Machine-learning estimates, not calculations

Calculations on interstitial niobium (Nb$_{\mathrm{i}}$) diffusion in cuprite Cu$_{2}$O (2+ charge state) with ML-estimated DFT-HSE06 yield a migration barrier of 0.67 eV. With estimated DFT-r2SCAN, we obtain for vacancy-mediated phosphorus diffusion on the oxygen sublattice in zircon-type HfSiO$_{4}$ (3+ charge state) a migration barrier of 2.48 eV. Calculations on interstitial cobalt (Co$_{\mathrm{i}}$) diffusion in diamond-cubic Si (2+ charge state) with ML-predicted DFT-HSE06 yield a migration barrier of 0.65 eV. With ML-estimated DFT-HSE06, we obtain for interstitial molybdenum (Mo$_{\mathrm{i}}$) diffusion in θ-Al$_{2}$O$_{3}$ (1+ charge state) a migration barrier of 0.64 eV. Calculations on vacancy-mediated iron diffusion on the yttrium sublattice in rhombohedral YOF (4- charge state) with ML-predicted DFT-r2SCAN yield a migration barrier of 2.63 eV. Calculations on interstitial tantalum (Ta$_{\mathrm{i}}$) diffusion in zinc blende BAs (3+ charge state) with estimated DFT-r2SCAN yield a migration barrier of 2.73 eV. With ML-predicted DFT-HSE06, we obtain for interstitial cobalt (Co$_{\mathrm{i}}$) diffusion in tetragonal SnO (neutral charge state) a migration barrier of 0.56 eV. Calculations on Mg migration by the interstitial mechanism in HfO2 (P21/c) (monoclinic, charge 0) with ML-predicted DFT-r2SCAN yield a migration barrier of 2.22 eV.